1. SiOCl (space group R-3m): ML-HSE06 estimated band gap 4.76 eV
2. SnMo₃Nb₃Ge(21̄1̄3) slab (space group R3, No. 146): ML-r2SCAN surface energy 2.45 J/m2
3. Si15H12C5N4O8 (space group P21/m), (20-1) surface: ML-r2SCAN adsorption energy of H by r2SCAN 0.81 eV
4. Ca4Co6Se13 (space group I-43m): ML-r2SCAN mean lattice thermal conductivity with one isotope of each element at 300 K by the Boltzmann equation in r2SCAN 1.52 W/(m K)
5. BaMnTaN3 (space group I4mm), neutral N vacancy, N-rich: ML-r2SCAN formation energy 3.01 eV
6. tondiite Cu₃MgO₆H₆Cl₂, at 300 K: ML-r2SCAN isotopically pure lattice thermal conductivity 6.2 W/(m K)
7. Cr₄AuSe₃ (space group Pmmn, No. 59): ML-HSE06 estimated band gap 0.00 eV
8. interface between Ir₃Zr and alumina, with 7 interfacial O atoms per nm²: ML-r2SCAN (remark: a learned potential made the glass) unrelaxed work of separation 2.84 J/m²
9. ZnFe2Ge2CO9 (space group P6222): ML-HSE06 electronic permittivity 3.61
10. Sc3Al4Ge2N10 (space group P-3m1): ML-PBEsol phonon-limited resistivity at 300 K 37.0 μΩ cm
11. AlAg₄Ge (space group P422, No. 89): ML-r2SCAN shear modulus 26.2 GPa
12. TiBeAsP (space group Cc, No. 9): ML-r2SCAN static dielectric constant 17.6
13. glassy Ge₂₈Ga₁₃Te₅₉: ML-r2SCAN+D3 (remark: a learned potential made the glass) estimated gap without tail states 1.00 eV
14. NiPdAu (space group P4/nmm), (001) surface: ML-LDA work function 5.39 eV
15. PdSr₄(110) slab (space group Pm3̄m, No. 221): an ML model of the study of adsorption in HSE06 (starting from r2SCAN's structures) adsorption energy of OH by HSE06 -2.29 eV
16. glassy 79.6HfO₂-10.5Al₂O₃-9.9ZrO₂ (mol%): ML-r2SCAN with HSE06's shift (remark: a learned potential made the glass; this method failed a lab check) estimated Tauc gap 5.46 eV